Machine-learning estimates, not calculations

| formula | functional | remark | reversible work per unit area to separate the interface into two free surfaces [J/m2] |
|---|---|---|---|
| Al3Sc (111) bonded to rock salt-type VN (110) | ML-estimated r2SCAN+rVV10 | this method has passed no lab check, and failed one on pairs that react | 2.89 |